Within ML-r2SCAN, monoclinic Cu5Sn4 [C2] is found to have a plasma frequency of 5.6 eV.
Within ML-r2SCAN+rVV10 with HSE06 band edges, 1L BiOBr on a Hf (0001) electrode (remark: this method failed a lab check) is found to have an electron barrier of -0.7 eV.
Within ML-r2SCAN+rVV10, Ba2Th2Pt5Si5 [Amm2] is found to have a shear modulus of 44 GPa.
monoclinic CrRu3Ir12 [Cc] was studied in ML-r2SCAN, where its predicted band gap equals 0.0 eV.
Ga(010) on KMgF3(110) (cubic perovskite structure) was studied in ML-r2SCAN+rVV10 with HSE06 band edges, where its electron barrier equals 3.3 eV.
Within ML-HSE06 + spin-orbit coupling, the AlAs/GaP interface, (110) orientation, at the in-plane lattice constant of GaAs (remark: this method failed a lab check) is found to have an electron barrier from the first layer into the second of 0.0 eV.
Within ML-r2SCAN, Zn3Ir on amorphous HfO2 (remark: a learned potential made the glass) is found to have a unrelaxed work of separation of 1.3 J/m².
Within ML-HSE06, tetragonal Ra2Ca2O(O2)3 [P4/mmm] is found to have a predicted band gap of 4.1 eV.